Surrogate-model predictions

When S replacing Se adjacent to B replacing Zn in cubic ZnSe is calculated with surrogate HSE06, the complex binding energy (B_Zn (q = +1) + S_Se (q = 0) -> (B_Zn-S_Se) (q = +1), isolated defects minus complex) is 0.09 eV.
We ran ML-HSE06 on Sn on Al's site next to Sn on Al's site in alpha-Al2O3 (space group R-3c) and found that its complex binding energy (Fermi level at the valence band maximum, isolated defects minus complex) is -0.47 eV.
We ran ML-estimated HSE06 on Y on Hf's site next to interstitial Mn in monoclinic HfO2 (space group P21/c) and found that its complex binding energy (Y_Hf (q = -1) + Mn_i (q = -1) -> (Y_Hf-Mn_i) (q = -2), isolated defects minus complex) is -0.02 eV.
When B on Si's site next to Be on Si's site in diamond cubic Si (space group Fd-3m) is calculated with estimated HSE06, the complex binding energy (Fermi level at the conduction band minimum, isolated defects minus complex) is -1.23 eV.